A fitted model's guesses for materials that may not exist (not first-principles results):

Q: What does ML-HSE06 + SOC give for the interface of In0.25Ga0.75Sb with Hg0.6875Mg0.3125S, coherently strained to (001)-oriented In0.5Al0.5As (remark: this method failed a lab check)?
A: The conduction-band edge of Hg0.6875Mg0.3125S above that of In0.25Ga0.75Sb is -0.89 eV.

Q: What does ML-hybrid DFT (HSE06) give for Pb2MgO5 [Cmcm]?
A: The predicted bandgap energy is 1.56 eV.

Task: estimate the ML-r2SCAN+rVV10 result for Fm-3m Ir(110) on Imma NiFe2O4(100) [spinel (110)] (remark: this method failed a lab check).
Answer: work of separation 2.60 J/m2

Q: What does ML-r2SCAN with HSE06 band edges give for a TaRh3/O-terminated diamond(100) stack (remark: this method failed a lab check)?
A: The barrier height ΦBn is 3.25 eV.

Task: estimate the ML-r2SCAN+U+rVV10 result for Tl3Fe2I9 [P-3m1].
Answer: effective mass of a hole (m*h) 1.16 m_e

Task: estimate the ML-DFT (r2SCAN) result for amorphous Zn45Sn29Ga26 oxide (remark: a learned potential made the glass).
Answer: DC dielectric constant 13.7

Q: What does ML-r2SCAN+rVV10 give for a HfTe2 contact to 1L InSe?
A: The unrelaxed W_sep is 0.26 J/m2.

Task: estimate the ML-r2SCAN+rVV10 result for ZnBeS2 [Pmn21].
Answer: CBM effective mass 0.46 m_e

Q: What does ML-DFT (r2SCAN) give for glassy Si0.7Ta0.19Ti0.11O1.47N0.42 (remark: a learned potential made the glass)?
A: The formation energy per atom (ΔEf) is -2.44 eV/atom.

Task: estimate the ML-hybrid DFT (HSE06) result for O vacancy in NaClO4 [Pnma] (remark: further charges may be stable).
Answer: charge-state transition level (0/-1) referenced to the VBM 5.23 eV

Q: What does ML-DFT (r2SCAN) give for a dilute Cu solute in Ag [Fm-3m]?
A: The solution energy referenced to the solute's elemental chemical potential is 0.42 eV.

Q: What does ML-DFT (r2SCAN) give for non-crystalline Ga53Y47 (remark: a learned potential made the glass)?
A: The formation energy per atom (E_form) is -0.43 eV/atom.